Neural-network predictions:

[ML-r²SCAN with HSE06's shift] melt-quenched amorphous (Al₀.₇₇Lu₀.₂₃)₂O₃ (remark: a learned potential made the glass; this method failed a lab check): estimated optical band gap Eg from the Tauc plot = 5.62 eV
[ML-r²SCAN with HSE06's shift] amorphous Sn4As58Te38 (remark: a learned potential made the glass; this method failed a lab check): estimated optical band gap Eg from the Tauc plot = 0.57 eV
[ML-r²SCAN with HSE06's shift] amorphous In oxide (remark: a learned potential made the glass; this method failed a lab check): estimated optical band gap Eg from the Tauc plot = 1.88 eV
[ML-r²SCAN with HSE06's shift] melt-quenched amorphous germanium-antimony-tellurium (4 at.% Ge, 47 at.% Sb and 49 at.% Te) (remark: a learned potential made the glass; this method failed a lab check): estimated optical band gap Eg from the Tauc plot = 0.50 eV
[ML-r²SCAN with HSE06's shift] melt-quenched amorphous gallium-antimony-selenium (37 at.% Ga, 13 at.% Sb and 50 at.% Se) (remark: a learned potential made the glass; this method failed a lab check): estimated optical band gap Eg from the Tauc plot = 1.25 eV
[ML-r²SCAN with HSE06's shift] melt-quenched amorphous Hf₃₆.₅Al₂.₃O₃₀.₆N₃₀.₆ (remark: a learned potential made the glass; this method failed a lab check): estimated optical band gap Eg from the Tauc plot = 3.25 eV
[ML-r²SCAN with HSE06's shift] melt-quenched amorphous Hf-Y-La-O (cation ratio Hf:Y:La = 71:23:6) (remark: a learned potential made the glass; this method failed a lab check): estimated optical band gap Eg from the Tauc plot = 5.50 eV
[ML-r²SCAN with HSE06's shift] melt-quenched amorphous Al₂₄Si₁₄.₁O₅₇.₆N₄.₃ (remark: a learned potential made the glass; this method failed a lab check): estimated optical band gap Eg from the Tauc plot = 5.83 eV
[ML-r²SCAN with HSE06's shift] melt-quenched amorphous Ca/Hf-doped Bi₂O₃ (18 cation % Ca and 5 cation % Hf) (remark: a learned potential made the glass; this method failed a lab check): estimated optical band gap Eg from the Tauc plot = 3.03 eV
[ML-r²SCAN with HSE06's shift] amorphous Al39Te61 (remark: a learned potential made the glass; this method failed a lab check): estimated optical band gap Eg from the Tauc plot = 1.55 eV
[ML-r²SCAN with HSE06's shift] amorphous B60Ca40 oxide (remark: a learned potential made the glass; this method failed a lab check): estimated optical band gap Eg from the Tauc plot = 6.69 eV
[ML-r²SCAN with HSE06's shift] melt-quenched amorphous Hf₁₉.₇Al₁₆.₈Y₅.₄O₂₉.₁N₂₉.₁ (remark: a learned potential made the glass; this method failed a lab check): estimated optical band gap Eg from the Tauc plot = 3.59 eV
[ML-r²SCAN with HSE06's shift] melt-quenched amorphous tellurium-sulfur (63 at.% Te and 37 at.% S) (remark: a learned potential made the glass; this method failed a lab check): estimated optical band gap Eg from the Tauc plot = 0.59 eV
[ML-r²SCAN with HSE06's shift] amorphous B32As5S63 (remark: a learned potential made the glass; this method failed a lab check): estimated optical band gap Eg from the Tauc plot = 2.90 eV
[ML-r²SCAN with HSE06's shift] amorphous Ni85Ti15 oxynitride with 50% N (remark: a learned potential made the glass; this method failed a lab check): estimated optical band gap Eg from the Tauc plot = 2.85 eV
[ML-r²SCAN with HSE06's shift] melt-quenched amorphous gallium-tellurium-selenium (3 at.% Ga, 28 at.% Te and 69 at.% Se) (remark: a learned potential made the glass; this method failed a lab check): estimated optical band gap Eg from the Tauc plot = 0.91 eV
[ML-r²SCAN with HSE06's shift] melt-quenched amorphous Si₂₇.₇B₄.₉Zr₂.₅O₅₉N₅.₈ (remark: a learned potential made the glass; this method failed a lab check): estimated optical band gap Eg from the Tauc plot = 5.50 eV
[ML-r²SCAN with HSE06's shift] melt-quenched amorphous Si-Mg-Hf-O (cation ratio Si:Mg:Hf = 65:29:6) (remark: a learned potential made the glass; this method failed a lab check): estimated optical band gap Eg from the Tauc plot = 6.35 eV
[ML-r²SCAN with HSE06's shift] melt-quenched amorphous Hf-Y-Zr-O (cation ratio Hf:Y:Zr = 62:22:16) (remark: a learned potential made the glass; this method failed a lab check): estimated optical band gap Eg from the Tauc plot = 5.36 eV
[ML-r²SCAN with HSE06's shift] melt-quenched amorphous indium-germanium-selenium (15 at.% In, 12 at.% Ge and 73 at.% Se) (remark: a learned potential made the glass; this method failed a lab check): estimated optical band gap Eg from the Tauc plot = 1.48 eV
[ML-r²SCAN with HSE06's shift] melt-quenched amorphous Si-Al-La-O (cation ratio Si:Al:La = 67:23:10) (remark: a learned potential made the glass; this method failed a lab check): estimated optical band gap Eg from the Tauc plot = 6.69 eV
[ML-r²SCAN with HSE06's shift] melt-quenched amorphous silver-arsenic-selenium (7 at.% Ag, 16 at.% As and 77 at.% Se) (remark: a learned potential made the glass; this method failed a lab check): estimated optical band gap Eg from the Tauc plot = 1.15 eV
[ML-r²SCAN with HSE06's shift] amorphous In8Se64S28 (remark: a learned potential made the glass; this method failed a lab check): estimated optical band gap Eg from the Tauc plot = 1.48 eV
[ML-r²SCAN with HSE06's shift] melt-quenched amorphous Sn-La-Ta-Si-O (cation ratio Sn:La:Ta:Si = 46:26:16:12) (remark: a learned potential made the glass; this method failed a lab check): estimated optical band gap Eg from the Tauc plot = 4.03 eV